Estimated by a model fitted to DFT

ML-predicted HSE06 predicts that O at an interstitial site next to Na substituting for Hf in monoclinic HfO2 has a reaction energy gain for Na_Hf(-1) + O_i(0) → Na_Hf–O_i(-1) of 1.53 eV.